{"compound": "3C-SiC(100) covered by YZn", "method": "ML-r²SCAN with HSE06 band edges", "remark": "this method failed a lab check", "Ec − EF at the interface [eV]": 0.40}
{"compound": "InAs(110) covered by Pd₅B₂", "method": "ML-r²SCAN with HSE06 band edges", "remark": "this method failed a lab check", "Ec − EF at the interface [eV]": -0.38}
{"compound": "Si(110) covered by Zr₃Ir, with S segregated at the interface", "method": "ML-r²SCAN with HSE06 band edges", "remark": "this method failed a lab check", "Ec − EF at the interface [eV]": 0.35}
{"compound": "Si(100) covered by PtBi, with In segregated at the interface", "method": "ML-r²SCAN with HSE06 band edges", "remark": "this method failed a lab check", "Ec − EF at the interface [eV]": 0.69}
{"compound": "Ti3AlC2 on 4H-SiC(0001)", "method": "ML-r²SCAN with HSE06 band edges", "remark": "this method failed a lab check", "Ec − EF at the interface [eV]": 1.12}
{"compound": "ScB2 on c-BN(001)", "method": "ML-r²SCAN with HSE06 band edges", "remark": "this method failed a lab check", "Ec − EF at the interface [eV]": 2.70}
{"compound": "PdZn on GaN(10-10)", "method": "ML-r²SCAN with HSE06 band edges", "remark": "this method failed a lab check", "Ec − EF at the interface [eV]": 1.39}
{"compound": "AlGaN₂(101̄0) covered by TiP", "method": "ML-r²SCAN with HSE06 band edges", "remark": "this method failed a lab check", "Ec − EF at the interface [eV]": 1.55}